| Formula | Symmetry | Method | Remark | top zone-centre optical mode [cm-1] |
|---|---|---|---|---|
| monoclinic KSrTeAsS5 | C2/c | ML-r²SCAN+rVV10 | without LO-TO splitting | 405 |
| hexagonal ZnIn2Te2Se2 | P63/mmc | ML-r²SCAN+rVV10 | without LO-TO splitting | 233 |
| perovskite TlCrO3 | - | ML-r²SCAN | without LO-TO splitting | 638 |
| triclinic K3As4OBr2I4F7 | P1 | ML-HSE06 | without LO-TO splitting | 785 |